{"formula": "Ba₂La₂Be₃Ga₈Cu₃Ag₂", "sg": "Pbam", "xc": "ML-r2SCAN", "reflectivity at the dip wavelength [%]": 53.3}
{"formula": "Mg₂Zr₃Ga₃", "sg": "Pm", "xc": "ML-r2SCAN", "reflectivity at the dip wavelength [%]": 45.8}
{"formula": "Sn₄Se₃", "sg": "R-3m", "xc": "ML-r2SCAN+rVV10", "reflectivity at the dip wavelength [%]": 56.9}
{"formula": "Sc2HfSn", "sg": "P4/mmm", "xc": "ML-r2SCAN", "reflectivity at the dip wavelength [%]": 39.7}
{"formula": "Mg₄In₄Sn₅", "sg": "I4/m", "xc": "ML-r2SCAN", "reflectivity at the dip wavelength [%]": 80.3}
{"formula": "AuSiS", "sg": "Pca2₁", "xc": "ML-r2SCAN", "reflectivity at the dip wavelength [%]": 34.6}
{"formula": "YbRhAl", "sg": "Pnma", "xc": "ML-r2SCAN", "reflectivity at the dip wavelength [%]": 52.8}
{"formula": "LaY₂V₂", "sg": "Cmcm", "xc": "ML-r2SCAN", "reflectivity at the dip wavelength [%]": 52.3}
{"formula": "Y₃MgN", "sg": "Pm-3m", "xc": "ML-r2SCAN", "reflectivity at the dip wavelength [%]": 39.7}
{"formula": "Tm₃CrC₃", "sg": "Cmcm", "xc": "ML-r2SCAN", "reflectivity at the dip wavelength [%]": 35.6}
{"formula": "Ca₃In₅", "sg": "Amm2", "xc": "ML-r2SCAN", "reflectivity at the dip wavelength [%]": 58.4}
{"formula": "La₃Cu₂Al₇", "sg": "Cmmm", "xc": "ML-r2SCAN", "reflectivity at the dip wavelength [%]": 54.8}
{"formula": "Rh₂CaPd₃", "sg": "P4/mmm", "xc": "ML-r2SCAN", "reflectivity at the dip wavelength [%]": 57.4}
{"formula": "Pd₃Pt₂Sn₂", "sg": "C2/m", "xc": "ML-r2SCAN", "reflectivity at the dip wavelength [%]": 45.7}
{"formula": "LaW₆S₈", "sg": "P-3", "xc": "ML-r2SCAN", "reflectivity at the dip wavelength [%]": 38.3}
{"formula": "Nb₂Ru₃Zn₂", "sg": "R-3m", "xc": "ML-r2SCAN", "reflectivity at the dip wavelength [%]": 52.3}
{"formula": "Fe₄CuNi", "sg": "F-43m", "xc": "ML-r2SCAN", "reflectivity at the dip wavelength [%]": 53.0}
{"formula": "Ti₃Ru₂Sr", "sg": "P4/mmm", "xc": "ML-r2SCAN", "reflectivity at the dip wavelength [%]": 46.6}
{"formula": "CuRuPtGa", "sg": "I-4m2", "xc": "ML-r2SCAN", "reflectivity at the dip wavelength [%]": 50.6}
{"formula": "SiPtIn2", "sg": "P4/mmm", "xc": "ML-r2SCAN", "reflectivity at the dip wavelength [%]": 55.1}
{"formula": "Nb₃Al₁₁VIr₉", "sg": "P4/mmm", "xc": "ML-r2SCAN", "reflectivity at the dip wavelength [%]": 44.7}
{"formula": "Au₂RuO₅", "sg": "Cmmm", "xc": "ML-r2SCAN", "reflectivity at the dip wavelength [%]": 27.9}
{"formula": "Cu₅MoO₄", "sg": "P2₁/c", "xc": "ML-r2SCAN", "reflectivity at the dip wavelength [%]": 27.2}
{"formula": "Fe₇Pd", "sg": "Im-3m", "xc": "ML-r2SCAN", "reflectivity at the dip wavelength [%]": 49.6}